Surrogate-model predictions for possibly hypothetical materials (not calculations).

ML-r2SCAN+rVV10 run on amorphous In20B30Te34S16 (remark: a learned potential made the glass) finished: Young's modulus = 33.6 GPa
ML-r2SCAN+rVV10 run on amorphous Si0.78Mg0.22O0.89N0.593 (remark: a learned potential made the glass) finished: Young's modulus = 140 GPa